Machine-learning estimates, not calculations

| Compound | Theory | Remark | Result |
|---|---|---|---|
| post-perovskite CaPtO3 (010) deposited on zircon-type GdVO4 (100) | ML-estimated r2SCAN+rVV10 | - | work per unit area to separate the interface into two free surfaces 1.21 J m-2 |
| orthorhombic Ni3B (011) deposited on zinc-blende AlSb (110) | ML-estimated r2SCAN+rVV10 | this method failed a lab check: work of separation | work per unit area to separate the interface into two free surfaces 2.65 J m-2 |
| tetragonal TaP (103) deposited on orthorhombic Nb5B6 (010) | ML-estimated r2SCAN+rVV10 | - | work per unit area to separate the interface into two free surfaces 4.54 J m-2 |
| P-3m1 Ge2Sb2Te5(0001) on I41/amd TiO2(101) | ML-estimated r2SCAN+rVV10 | - | work per unit area to separate the interface into two free surfaces 0.27 J m-2 |
| Be (0001) coating on corundum-type In2O3 (11−20) | ML-estimated r2SCAN+rVV10 | this method failed a lab check: a work of adhesion's change between two substrates | reversible work per unit area to separate the interface into two free surfaces 2.17 J m-2 |
| rhombohedral LiPb (01-12) deposited on tetragonal MnPd (110) | ML-estimated r2SCAN+rVV10 | - | work per unit area to separate the interface into two free surfaces 1.94 J m-2 |
| fcc Pd (100) deposited on tetragonal AgTaF6 (001) | ML-estimated r2SCAN+rVV10 | this method failed a lab check: work of separation | work per unit area to separate the interface into two free surfaces 0.9 J m-2 |
| orthorhombic PdSi (011) deposited on tetragonal Bi2O2Te (112) | ML-estimated r2SCAN+rVV10 | this method failed a lab check: work of separation | work per unit area to separate the interface into two free surfaces 1.61 J m-2 |
| hexagonal Zr (10-10) deposited on cubic CoSi (110) | ML-estimated r2SCAN+rVV10 | - | work per unit area to separate the interface into two free surfaces 3.91 J m-2 |
| orthorhombic Cu2SnTe3 (010) deposited on CsCl-type YbIn (110) | ML-estimated r2SCAN+rVV10 | - | work per unit area to separate the interface into two free surfaces 1.29 J m-2 |
| orthorhombic PtSi (100) deposited on rhombohedral NaInSe2 (01-12) | ML-estimated r2SCAN+rVV10 | this method failed a lab check: work of separation | work per unit area to separate the interface into two free surfaces 0.96 J m-2 |
| trigonal Ta2C (0001) deposited on cubic GaAs (100) | ML-estimated r2SCAN+rVV10 | this method failed a lab check: work of separation | work per unit area to separate the interface into two free surfaces 3.12 J m-2 |
| orthorhombic TiGe2 (111) deposited on scheelite CaWO4 (101) | ML-estimated r2SCAN+rVV10 | this method failed a lab check: work of separation | work per unit area to separate the interface into two free surfaces 0.46 J m-2 |
| Al (001) coating on La2SiO5 (100) | ML-estimated r2SCAN+rVV10 | this method failed a lab check: a work of adhesion's change between two substrates | reversible work per unit area to separate the interface into two free surfaces 0.92 J m-2 |
| Cmcm TiSi2(021) on P-4m2 Ga2AsP(112) [zincblende (110)] | ML-estimated r2SCAN+rVV10 | this method failed a lab check: work of separation | work per unit area to separate the interface into two free surfaces 1.42 J m-2 |
| Pt (001) coating on MoN-ended MoN (11−20) | ML-estimated r2SCAN+rVV10 | this method has passed no lab check, and failed one on pairs that react | reversible work per unit area to separate the interface into two free surfaces 4.18 J m-2 |